# Learned estimates of DFT results (not first-principles results)

According to ML-r²SCAN, Ti5Pd4Ge4 [I4/m, no. 87] has a bulk elastic modulus of 155 GPa.